ML-r2SCAN predicts that C15 Mn2U has a spin polarisation at Fermi level of -31 %.